Learned estimates of DFT results for materials that may not exist:

Q: What does ML-DFT (r2SCAN) give for the 3C-SiC(100)/Gd3Si5 interface?
A: The interface energy E_int is 1.88 J m⁻².

Task: estimate the ML-DFT (r2SCAN) result for the BP(001)/NiSb interface.
Answer: interface energy E_int 1.12 J m⁻²

Q: What does ML-DFT (r2SCAN) give for Pt3Pb on Si(110), with segregated Hf?
A: The interface energy E_int is -2.01 J m⁻².

Q: What does ML-DFT (r2SCAN) give for the InP(110)/Ti2Pd interface?
A: The interface energy E_int is -0.30 J m⁻².

Q: What does ML-DFT (r2SCAN) give for the GaSb(100)/Zr2Ag interface?
A: The interface energy E_int is -0.49 J m⁻².

Q: What does ML-DFT (r2SCAN) give for the InGaAs2(001)/Zr3Ir interface?
A: The interface energy E_int is -0.58 J m⁻².

Q: What does ML-DFT (r2SCAN) give for the 4H-SiC(000-1)/FeGe interface?
A: The interface energy E_int is 2.22 J m⁻².

Task: estimate the ML-DFT (r2SCAN) result for LaIr2 on InP(001).
Answer: interface energy E_int -0.12 J m⁻²

Q: What does ML-DFT (r2SCAN) give for the AlN(0001)/V2Ga5 interface?
A: The interface energy E_int is 1.95 J m⁻².

Q: What does ML-DFT (r2SCAN) give for ScNiSi on CdTe(001)?
A: The interface energy E_int is 0.31 J m⁻².

Q: What does ML-DFT (r2SCAN) give for the 6H-SiC(000-1)/Ni3Sn4 interface?
A: The interface energy E_int is 1.60 J m⁻².

Task: estimate the ML-DFT (r2SCAN) result for the Ge(111)/NbCo2Ga interface.
Answer: interface energy E_int 1.34 J m⁻²

Task: estimate the ML-DFT (r2SCAN) result for the Ga2AsSb(110)/MgAg interface.
Answer: interface energy E_int 0.40 J m⁻²

Q: What does ML-DFT (r2SCAN) give for Ta2Se on GaN(10-10)?
A: The interface energy E_int is 0.88 J m⁻².

Task: estimate the ML-DFT (r2SCAN) result for the AlP(110)/RhSi interface.
Answer: interface energy E_int 1.35 J m⁻²

Task: estimate the ML-DFT (r2SCAN) result for the Si(111)/Zr2Rh interface, with Sb segregation.
Answer: interface energy E_int -0.35 J m⁻²